Machine-learning estimates, not calculations

| Compound | Functional | Remark | Work of separation W_sep [J/m2] |
|---|---|---|---|
| Cmcm CrB(010) on Pm-3m PrCd(110) | surrogate r2SCAN+rVV10 | - | 3.2 |
| P6_3/mmc Hf (10-11)/Pm-3m LaPd3 (111) interface | surrogate r2SCAN+rVV10 | - | 3.2 |
| P63/mmc TaS2(0001) on P42/mnm SnO2(101) | surrogate r2SCAN+rVV10 | this method failed a lab check: work of separation | 0.4 |
| I4/mmm SrGa4 (112)/Pmmn TaNi3 (010) interface | surrogate r2SCAN+rVV10 | - | 3.6 |
| Fd-3m MgCu2(110) on Pm-3m BaMoO3(110) | surrogate r2SCAN+rVV10 | - | 1.4 |
| P6_3/mcm Zr5Si3 (10-10)/Fm-3m Al (111) interface | surrogate r2SCAN+rVV10 | - | 3.3 |
| Ba(110) on LaPO4(010) (monazite structure) | surrogate r2SCAN+rVV10 | this method failed a lab check: a work of adhesion's change between two substrates | 0.6 |
| V (110)–Ta3N5 (011) interface | surrogate r2SCAN+rVV10 | this method failed its lab check | 3.6 |
| Fd-3m ZrMo2(110) on I4/m Zr5Te4(100) | surrogate r2SCAN+rVV10 | - | 2 |
| Pmmn CuTe(001) on P63/mmc Mg(0001) | surrogate r2SCAN+rVV10 | - | 0.6 |
| Im-3m Nb (110)/I4/mcm Mo5Si3 (101) interface | surrogate r2SCAN+rVV10 | - | 4.5 |
| P6/mmm ThIr5(10-10) on P-1 Te3SeO8(001) | surrogate r2SCAN+rVV10 | this method failed a lab check: work of separation | 2 |
| P-31m Li2ZrF6 (10-10)/P3_121 BeF2 (10-10) interface | surrogate r2SCAN+rVV10 | - | 0.9 |
| Pm-3m LaMg (111)/P6_3/mmc LiNbO2 (0001) interface | surrogate r2SCAN+rVV10 | this method failed a lab check: work of separation | 1.5 |
| Ni(111) on BaWO4(001) (scheelite structure) | surrogate r2SCAN+rVV10 | this method failed a lab check: a work of adhesion's change between two substrates | 0.7 |
| Pm-3m TiTc (111)/Pmmn Cu3Al (100) interface | surrogate r2SCAN+rVV10 | - | 3.5 |
| R-3m Bi2Te2Se (0001)/Pnnm FeP2 (001) interface | surrogate r2SCAN+rVV10 | - | 0.7 |
| I4_1/amd WB (001)/Fm-3m AgBr (100) interface | surrogate r2SCAN+rVV10 | this method failed a lab check: work of separation | 1.1 |
| P63/mmc PtSb(10-10) on Fm-3m Rh(111) | surrogate r2SCAN+rVV10 | - | 2.5 |
| Fm-3m Ca(100) on P6/mmm LaZn5(10-10) | surrogate r2SCAN+rVV10 | - | 1.9 |
| P6_3/mmc Ti (10-10)/Pm-3m HoHg (100) interface | surrogate r2SCAN+rVV10 | - | 3.1 |
| Pnma SrRuO3 (010)/P4/nmm AgLaOS (001) interface | surrogate r2SCAN+rVV10 | this method failed a lab check: work of separation | 1.9 |
| Fm-3m LiBr (100)/P6_3mc MgTe (11-20) interface | surrogate r2SCAN+rVV10 | - | 0.2 |
| Fm-3m KBr(100) on P43212 Y2Ge2O7(001) | surrogate r2SCAN+rVV10 | - | 0.6 |
| Rh (001)–VC (110) interface | surrogate r2SCAN+rVV10 | this method has passed no lab check, and failed one on pairs that react | 5.2 |
| Pm-3m VRh3 (100)/I4/mcm Ba3TiS5 (001) interface | surrogate r2SCAN+rVV10 | this method failed a lab check: work of separation | 1.5 |
| R-3m CsICl2(01-12) on P-3m1 BaMg2Bi2(0001) | surrogate r2SCAN+rVV10 | - | 0.3 |
| Pb (001)–KCl (001) interface | surrogate r2SCAN+rVV10 | this method failed a lab check: a work of adhesion's change between two substrates | 0.2 |
| Pm-3m LaMg (111)/Pnma SrCaGe (001) interface | surrogate r2SCAN+rVV10 | this method failed a lab check: work of separation | 1.2 |
| Fm-3m CoSi2 (110)/R-3m RbPrSe2 (10-14) interface | surrogate r2SCAN+rVV10 | this method failed a lab check: work of separation | 0.9 |
| Pm-3m NbIr3 (110)/Pm-3m ScF3 (110) interface | surrogate r2SCAN+rVV10 | this method failed a lab check: work of separation | 1.4 |
| Pnma SrNbO3 (010)/Fm-3m Co2FeAl (100) interface | surrogate r2SCAN+rVV10 | - | 4.1 |